Estimated by a model fitted to DFT

With ML-HSE, we obtain for the Li_Hf-Zr_Hf complex in monoclinic hafnium dioxide (space group P21/c, No. 14) an association energy for neutral defects (energy cost of separating the pair) of 0.06 eV. Calculations on Ag on Ga's site next to Hf on Ga's site in zinc-blende GaAs (space group F-43m) with surrogate HSE yield an association energy for EF = Ev + Eg/2 (energy cost of separating the pair) of 0.62 eV. With ML-predicted HSE, we obtain for the Ga_Si-Li_Si complex in β-trisilicon tetranitride (space group P63/m, No. 176) an association energy for Ga_Si[0] + Li_Si[+1] → (Ga_Si-Li_Si)[+1] (energy cost of separating the pair) of 0.69 eV. With ML-estimated r²SCAN, we obtain for migration of the Fe interstitial in wurtzite gallium(III) nitride (charge state 0) a migration barrier of 0.91 eV.